Approximate values from a learned model (not calculations)

Calculations on Y2Sc3AlCo3Ge6 (space group P-4m2) with ML-DFT-r2SCAN yield a bulk modulus of 108 GPa.
With ML-DFT-r2SCAN, we obtain for orthorhombic RhFeOs₂ (space group Imm2, orthorhombic) a bulk modulus of 304 GPa.
Calculations on NbAl2 (space group I41/amd) with ML-r²SCAN+rVV10 yield a bulk modulus of 143 GPa.
Calculations on cubic LiHgIn₃Bi₄ (space group P-43m, cubic) with ML-r²SCAN+rVV10 yield a bulk modulus of 37 GPa.
Calculations on rhombohedral Zn₃FeInO₆ (space group R3m, rhombohedral) with ML-r²SCAN+U yield a bulk modulus of 166 GPa.
With ML-DFT-r2SCAN, we obtain for La4Al5CuPd13Rh (space group P4/mmm) a bulk modulus of 123 GPa.
With ML-DFT-r2SCAN, we obtain for rhombohedral K₂GeTeO₆ (space group R3, rhombohedral) a bulk modulus of 77 GPa.
Calculations on Y7Cu5Si2S13 (space group I-42m) with ML-DFT-r2SCAN yield a bulk modulus of 81 GPa.
With ML-DFT-r2SCAN, we obtain for cubic Ca₃₁Pb (space group Pm-3m, cubic) a bulk modulus of 17 GPa.
Calculations on trigonal Ti₂MnOs₃ (space group P-3m1, trigonal) with ML-DFT (LDA) yield a bulk modulus of 281 GPa.
With ML-DFT-r2SCAN, we obtain for monoclinic Ba₂MgPaO₆ (space group C2/m, monoclinic) a bulk modulus of 111 GPa.
Calculations on monoclinic Zr₃Pd₃Zn₈ (space group C2/m, monoclinic) with ML-DFT-r2SCAN yield a bulk modulus of 127 GPa.
Calculations on hexagonal UNiAl₅ (space group P-6m2, hexagonal) with ML-DFT-r2SCAN yield a bulk modulus of 102 GPa.
Calculations on monoclinic In₃SbS₄ (space group P2₁/m, monoclinic) with ML-DFT-r2SCAN yield a bulk modulus of 24 GPa.
Calculations on Na2InGaF6 (space group R3) with ML-DFT-r2SCAN yield a bulk modulus of 33 GPa.
Calculations on monoclinic Pt₃Se₄ (space group P2/m, monoclinic) with ML-DFT (LDA) yield a bulk modulus of 93 GPa.